The following values are all machine-learning estimates of the named functional's results, rather than calculations or measurements. Some random noise has been added.

The estimated HSE06 data give the Eb for neutral pair from neutral constituents (energy released on pairing) for Au_Si-Ni_Si in zincblende SiGe (ordered mixed crystal) as about 0.1 eV.
We report the estimated HSE06 pair binding energy (positive if bound) for neutral defects for a Sr substitutional complexed with a Na substitutional (SrGe–NaGe) in diamond-cubic Ge as about 2.5 eV.
Note that the estimated HSE06 stepwise interstitial binding energy for the vacancy-dopant cluster Al3V in diamond-cubic germanium (Fd-3m) with an extra Zr atom between lattice sites attached (remark: all defects neutral) is 2.2 eV.
In the estimated HSE06 description of a pair made of Ga at a substitutional site and S in an interstitial position in diamond cubic Si, the binding energy E_b for neutral defects (positive = bound) is 0.5 eV.
For a single O interstitial held at a single Te3V defect in diamond cubic Si (remark: all defects neutral), estimated HSE06 gives the stepwise interstitial binding energy as 0.89 eV.
For Ga on Si's site next to Sr on Si's site in diamond cubic Si (Fd-3m), estimated HSE06 gives the binding energy (positive if they attract) (between neutral defects) as 0.8 eV.
The predicted interstitial trapping energy for a vacancy decorated with one Se on adjacent substitutional sites in diamond-cubic germanium (No. 227) with an interstitial Mn atom attached (remark: all defects neutral), using estimated HSE06, is about 3.2 eV.
For the E$_b$ (positive if bound) for neutral pair from neutral constituents of the bismuth–niobium complex (Bi$_{Si}$–Nb$_{i}$) in Si, estimated HSE06 yields 0.26 eV.
Estimated HSE06 interstitial detachment energy (cost of moving the added interstitial far from the cluster, all species neutral) for the defect in diamond cubic elemental silicon made by adding an extra C atom between lattice sites to the Sb4V complex: 1.0 eV.
Within the estimated HSE06 approximation, the binding energy for neutral defects (positive means attraction) for a pair made of Cd at a substitutional site and Y at a substitutional site in Si takes the value 1.49 eV.
